monoclinic Sr$_2$Cd$_2$Ni$_4$SnF$_{18}$ (C2) by ML-r²SCAN+U -> effective mass of electrons 1.40 m₀
Au (Fm-3m), dilute Ru solute by ML-DFT-r2SCAN -> dissolution energy from the elemental solute 1.41 eV